Properties predicted by machine learning for real and hypothetical materials (not simulated directly):

We ran ML-r2SCAN meta-GGA on TaMn2Ga4Pd4Pt (space group C2, no. 5) and found that its formation energy is -0.50 eV per atom.
When RbCl4 (space group P21/c, no. 14) is calculated with ML-r2SCAN+rVV10, the formation energy is -1.08 eV per atom.
We ran ML-r2SCAN meta-GGA on ScFeZnAl (space group F-43m, no. 216) and found that its formation energy is -0.23 eV per atom.
When Zr5MnSb3 (space group P-62m) is calculated with ML-r2SCAN meta-GGA, the formation energy is -0.69 eV per atom.